Formula	Method	Remark	Electron barrier [eV]
trigonal Ta$_2$C (01$\bar{1}$1)/cubic Y$_2$O$_3$ (110)	ML-r2SCAN+rVV10 with HSE06 band edges	this method failed a lab check	1.5
tetragonal HfH$_2$ (101)/rock-salt KF (100)	ML-r2SCAN+rVV10 with HSE06 band edges	this method failed a lab check	1.1
cubic ScAl₃(111)/ZnGeS₃(0001) [R3̄] interface	ML-r2SCAN+rVV10 with HSE06 band edges	this method failed a lab check	0.6
orthorhombic SrSn (111)/tetragonal Ba$_4$Sb$_2$O (001)	ML-r2SCAN+rVV10 with HSE06 band edges	this method failed a lab check	0.2
cubic Nb$_3$Pt (100)/α-SeO$_2$ (100)	ML-r2SCAN+rVV10 with HSE06 band edges	this method failed a lab check	2.1
cubic TbHg (110)/monoclinic Ag$_2$SiS$_3$ (001)	ML-r2SCAN+rVV10 with HSE06 band edges	this method failed a lab check; 4f levels left out	0.6
orthorhombic AuSn$_4$ (010)/orthorhombic Si$_2$N$_2$O (010), fit 2	ML-r2SCAN+rVV10 with HSE06 band edges	this method failed a lab check	4.3
I4/mmm MoSi2(001) on P21/m ZrSe3(101)	ML-r2SCAN+rVV10 with HSE06 band edges	this method failed a lab check	0.7